In place of calculations or measurements, all entries below give a machine-learned model's estimate of what the named method would yield. Some random noise has been added.

What does estimated DFT-HSE06 give for the binding energy (positive if they attract) (between neutral defects) of Mg on Ge's site next to O on Ge's site in diamond-cubic Ge (Fd-3m)? 2.8 eV.
If you need the complex binding energy (energy cost of separating the pair) for neutral defects for F on Si's site next to interstitial Zn in diamond cubic Si (Fd-3m), estimated DFT-HSE06 gives 3.3 eV.
Using estimated DFT-r2SCAN, we find that the bulk-to-interface segregation energy for the BaGe6/Si(110) interface with the B interstitial (remark: an idealized interface) is about -1.2 eV.
For C on N's site next to S on N's site in h-BN (P63/mmc), we find the estimated DFT-HSE06 binding energy (neutral defects, positive if bound) to be about 4.8 eV.
Property: association energy (energy released on pairing, with all species neutral); system: the nearest-neighbour pair of the S_Se substitutional defect and an added Zn atom on top of the layer in WSe2 monolayer; estimated DFT-HSE06 value: 0.7 eV.
According to estimated r2SCAN+rVV10, the work of separation (relaxed separated slabs minus the joined interface, per unit area, with the impurity on its preferred side) for Re(0001) deposited over S at an areal density of 5.3 nm^-2 on TiC(110) (remark: this method has passed no lab check, and failed one on pairs that react) equals 2.44 J/m^2.
Checked the estimated DFT-HSE06 complex binding energy (positive if bound) for neutral defects for the complex formed by Cr at an interstitial site and substitutional Ti in diamond cubic Si (No. 227) and got 1.64 eV.
For Pd at an interstitial site attached to the vacancy-centred NV cluster in Ge, we find the estimated DFT-HSE06 capture energy (drop in energy on adding one neutral interstitial to the neutral cluster) to be 3.12 eV.
For the binding energy for neutral pair from neutral constituents (positive = bound) of Be on Ge's site next to Br on Ge's site in diamond-cubic Ge (Fd-3m), estimated DFT-HSE06 yields about 1.9 eV.
We report the estimated DFT-r2SCAN interfacial segregation energy for an interface between Mo2C and SiGe(100) containing substitutional N on the Si site (remark: an idealized interface) as -3.2 eV.
Question: For Na at an interstitial site at the boundary between Si(110) and a film of PtSn (remark: an idealized interface), what is the minimum segregation energy (interface minus semiconductor interior, at the most favourable site) in estimated DFT-r2SCAN? Answer: -1.87 eV.
In the estimated DFT-HSE06 description of an Al atom occupying a Si lattice site complexed with a Li atom occupying a Si lattice site in zinc-blende SiGe (an ordered alloy), the pair binding energy (neutral pair from neutral constituents, positive means attraction) is about 0.6 eV.
For a single Al interstitial where amorphous Y2O3 meets Si(100) (remark: an idealized interface; a learned potential made the glass), estimated DFT-r2SCAN gives the minimum segregation energy (interface minus semiconductor interior, at the most favourable site) as -4.2 eV.
Our estimated r2SCAN+rVV10 estimate of the work of separation (relaxed, with the impurity staying on whichever surface gives the lower energy) for the CuPd(110)-on-YF3(001) interface carrying 1.0e15 C atoms per square centimetre (remark: this method failed a lab check: a work of adhesion's change between two substrates) is 0.5 J/m^2.
The estimated DFT-HSE06 functional places the binding energy of the complex for neutral pair from neutral constituents (> 0 is attractive) for the complex formed by Be incorporated on the Al sublattice and a C interstitial defect in AlAs (aluminium arsenide) at 1.58 eV.
The estimated DFT-HSE06 prediction for the binding energy for neutral pair from neutral constituents (> 0 is attractive) of Au on Ge's site next to B on Ge's site in zinc-blende SiGe (F-43m, an ordered alloy) is 0.6 eV.
The estimated r2SCAN+rVV10 relaxed work of adhesion for an overlayer of Ag(111) on Mo5Si3(101) with N at 13.5 atoms per nm² at the buried interface (remark: this method has passed no lab check, and failed one on pairs that react) is about 0.4 J/m^2.
